Surrogate-model predictions

| crystal | symmetry | case | method | result |
|---|---|---|---|---|
| wurtzite AlN | P63mc | Nb on Al's site next to W on Al's site | ML-estimated HSE06 | pair binding energy for Nb_Al⁺² + W_Al⁺² → (Nb_Al–W_Al)⁺⁴ (positive means attraction) -1.74 eV |
| ferroelectric orthorhombic hafnium oxide | - | arsenic atom occupying a hafnium lattice site paired with a tungsten atom occupying a hafnium lattice site | ML-HSE06 | pair binding energy for As_Hf⁻³ + W_Hf⁻² → (As_Hf–W_Hf)⁻⁵ (positive means attraction) -0.15 eV |
| gallium nitride (GaN) | - | gallium self-interstitial paired with a manganese interstitial | ML-estimated HSE06 | pair binding energy for Fermi level in the middle of the gap (positive means attraction) -0.01 eV |
| bixbyite In2O3 | Ia-3 | S on O's site next to Sb on In's site | surrogate HSE06 | pair binding energy for S_O⁺⁶ + Sb_In⁺² → (S_O–Sb_In)⁺⁸ (positive means attraction) -2.95 eV |
| 4H-SiC | P63mc | P on Si's site next to interstitial Cu | ML-predicted HSE06 | pair binding energy for P_Si⁺¹ + Cuᵢ⁻¹ → (P_Si–Cuᵢ)⁰ (positive means attraction) 0.84 eV |
| alpha-alumina | #167 | boron atom occupying an aluminum lattice site paired with a gallium atom occupying an oxygen lattice site | ML-estimated HSE06 | pair binding energy for B_Al⁻² + Ga_O⁻² → (B_Al–Ga_O)⁻⁴ (positive means attraction) 1.17 eV |
| α-quartz silica | - | scandium atom occupying a silicon lattice site paired with a strontium atom occupying a silicon lattice site | surrogate HSE06 | pair binding energy for neutral pair from neutral constituents (positive means attraction) 2.09 eV |
| diamond cubic Si | Fd-3m | N on Si's site next to Re on Si's site | ML-HSE06 | pair binding energy for neutral pair from neutral constituents (positive means attraction) 2.25 eV |